Machine-learning estimates, not calculations

At the surrogate HSE06 level, interstitially diffusing Ru [+2] in monoclinic HfO2 shows a migration barrier of 3.69 eV.

According to ML-estimated r2SCAN, Sn_C–V_C pair carrying total charge -2 in SiC (3C) has a migration barrier of 5.03 eV.